Task: estimate the ML-DFT (r2SCAN) result for SrIn7Cu5Pt4 (Cm).
Answer: plasma frequency 4.62 eV

Task: estimate the ML-r2SCAN+rVV10 result for arsenene monolayer contacted by lead (100).
Answer: unrelaxed work of separation 0.35 J/m²

Q: What does ML-DFT (r2SCAN) give for the Cu₃Be/amorphous hafnium oxide interface, interfacial oxygen 2 nm⁻² (remark: a learned potential made the glass; this method failed a lab check)?
A: The effective work function is 4.22 eV.

Task: estimate the ML-r2SCAN+rVV10 result for tetragonal AuScSe₂ (P4̄2₁m, #113).
Answer: formation energy -1.14 eV per atom